Estimates for ideal, clean interfaces

ML-estimated r2SCAN+rVV10 predicts that cubic Co2MnSi (110) on tetragonal Si3Ge (112) [diamond structure (110)] (remark: this method failed a lab check: work of separation) has an interface separation energy of 3.32 J/m2.
ML-estimated r2SCAN+rVV10 predicts that orthorhombic Pd7Se4 (010) on cubic CaO (100) (remark: this method failed a lab check: work of separation) has an interface separation energy of 1.06 J/m2.
ML-estimated r2SCAN+rVV10 gives body-centered cubic W (100) on orthorhombic OsAs2 (101) (remark: this method failed a lab check: work of separation) an interface separation energy of 4.45 J/m2.
ML-estimated r2SCAN+rVV10 predicts that orthorhombic Cu3Ge (100) on cubic LaZn (111) has an interface separation energy of 2.23 J/m2.
ML-estimated r2SCAN+rVV10 predicts that fcc Cu (100) on orthorhombic Zr2Se (100) has an interface separation energy of 2.1 J/m2.
ML-estimated r2SCAN+rVV10 predicts that cubic Ir (111) on tetragonal CaO2 (001) (remark: this method failed a lab check: work of separation) has an interface separation energy of 2.56 J/m2.
ML-estimated r2SCAN+rVV10 gives tetragonal Hf3Ge2 (100) on K2NiF4-type Ba2ZrS4 (001) (remark: this method failed a lab check: work of separation) an interface separation energy of 1.66 J/m2.
ML-estimated r2SCAN+rVV10 gives orthorhombic NiSi (001) on tetragonal CuBSe2 (103) (remark: this method failed a lab check: work of separation) an interface separation energy of 1.46 J/m2.
ML-estimated r2SCAN+rVV10 predicts that antifluorite Rh2P (100) on face-centered cubic Pd (110) has an interface separation energy of 3.71 J/m2.
ML-estimated r2SCAN+rVV10 gives I4/mmm Mn2Au(001) on Pnma PbBr2(001) (remark: this method failed a lab check: work of separation) an interface separation energy of 0.92 J/m2.
ML-estimated r2SCAN+rVV10 gives rhombohedral La4Ti3O12 (10-14) on orthorhombic MgGeN2 (010) an interface separation energy of 1.71 J/m2.
ML-estimated r2SCAN+rVV10 predicts that orthorhombic Bi2O2S (021) on tetragonal BiOI (001) has an interface separation energy of 0.21 J/m2.
ML-estimated r2SCAN+rVV10 predicts that cubic LuNiSb (110) on cubic antiperovskite K3OI (110) has an interface separation energy of 0.83 J/m2.
ML-estimated r2SCAN+rVV10 gives orthorhombic SrSn (010) on hexagonal ZrNi3 (10-10) an interface separation energy of 1.82 J/m2.
ML-estimated r2SCAN+rVV10 predicts that NaCl-type NaI (100) on trigonal MgCl2 (0001) has an interface separation energy of 0.17 J/m2.
ML-estimated r2SCAN+rVV10 predicts that hexagonal AlB2 (0001) on t-HfO2 (101) (remark: this method failed a lab check: work of separation) has an interface separation energy of 1.37 J/m2.
ML-estimated r2SCAN+rVV10 gives tetragonal PdHg (110) on hexagonal LaGa2 (0001) an interface separation energy of 2.38 J/m2.
ML-estimated r2SCAN+rVV10 predicts that hexagonal Cd (10-11) on cubic LuMg (100) has an interface separation energy of 2.45 J/m2.
ML-estimated r2SCAN+rVV10 predicts that tetragonal MoSi2 (101) on tetragonal TiAl (110) has an interface separation energy of 3.51 J/m2.
ML-estimated r2SCAN+rVV10 predicts that a Mg (0001)/TaN-ended TaN (0001) (ε-TaN type) stack (remark: this method has passed no lab check, and failed one on pairs that react) has a work of interfacial separation per unit area of 2.8 J/m2.
ML-estimated r2SCAN+rVV10 predicts that Pm-3m YB6(110) on Fm-3m Au(110) has an interface separation energy of 2.77 J/m2.
ML-estimated r2SCAN+rVV10 predicts that hexagonal NbSe2 (0001) on MgCu2-type YNi2 (100) has an interface separation energy of 2.18 J/m2.
ML-estimated r2SCAN+rVV10 gives hexagonal WN (0001) on tetragonal Mo5Si3 (110) an interface separation energy of 6.11 J/m2.
ML-estimated r2SCAN+rVV10 predicts that R-3m MoB2(10-11) on Fm-3m Au(110) has an interface separation energy of 3.03 J/m2.
ML-estimated r2SCAN+rVV10 predicts that Pm-3m CsAu(100) on F-43m CdS(100) has an interface separation energy of 1.38 J/m2.
ML-estimated r2SCAN+rVV10 gives hexagonal MoP (0001) on cubic ScPt (111) an interface separation energy of 3.5 J/m2.
ML-estimated r2SCAN+rVV10 gives cubic NiMnSb (100) on Pu2C3-type Y2C3 (100) an interface separation energy of 2.39 J/m2.
ML-estimated r2SCAN+rVV10 gives an Al3Sc (111)/matlockite-type LaOBr (001) stack (remark: this method failed a lab check: a work of adhesion's change between two substrates) a work of interfacial separation per unit area of 0.29 J/m2.
ML-estimated r2SCAN+rVV10 predicts that B1 NdTe (100) on rhombohedral Ni3C (10-14) has an interface separation energy of 2.54 J/m2.
ML-estimated r2SCAN+rVV10 predicts that rock-salt ThGe (100) on cubic ScSe (100) has an interface separation energy of 0.93 J/m2.
ML-estimated r2SCAN+rVV10 predicts that full-Heusler Co2FeAl (110) on cubic BP (110) (remark: this method failed a lab check: work of separation) has an interface separation energy of 2.89 J/m2.
ML-estimated r2SCAN+rVV10 gives Mn5Si3-type Ti5Si3 (10-10) on tetragonal Hf3Si2 (110) an interface separation energy of 4.14 J/m2.